Machine-learning estimates, not calculations

Crystal & Theory & Work of separation [J/m²] \\
\hline
hexagonal LaGa$_2$(0001) with a hexagonal Cr$_2$AlC(10$\bar{1}$0) overlayer & surrogate r2SCAN+rVV10 & 1.9 \\